Machine-learning estimates, not calculations

estimated r2SCAN+rVV10 predicts that a tetragonal V₃B₂(201)/rhombohedral KLaTe₂(101̄4) stack (remark: this method failed a lab check: work of separation) has a work of separation of 1.3 J/m².

estimated r2SCAN+rVV10 predicts that Fm-3m Ag(100) on P4/nmm AcOBr(001) (remark: this method failed a lab check: work of separation) has a work of separation of 0.3 J/m².

estimated r2SCAN+rVV10 gives a Pb(001)/cuprite-structured Cu₂O(111) stack (remark: this method failed a lab check: a work of adhesion's change between two substrates) a work of separation of 1.1 J/m².

estimated r2SCAN+rVV10 gives a B2 HoMg(100)/antifluorite K₂S(110) stack (remark: this method failed a lab check: work of separation) a work of separation of 0.8 J/m².

estimated r2SCAN+rVV10 predicts that a rock-salt GdSb(100)/tetragonal TiGa₃(001) stack has a work of separation of 1.8 J/m².

estimated r2SCAN+rVV10 predicts that a hcp Er(101̄0)/trigonal SrMg₂Sb₂(101̄1) stack (remark: this method failed a lab check: work of separation) has a work of separation of 1.3 J/m².

estimated r2SCAN+rVV10 gives a trigonal La₂O₃(0001)/tetragonal PbClF(001) stack a work of separation of 0.4 J/m².

estimated r2SCAN+rVV10 predicts that a cubic TiW(111) [bcc (111)]/cubic GaAs(111)B stack (remark: this method failed a lab check: work of separation) has a work of separation of 3.4 J/m².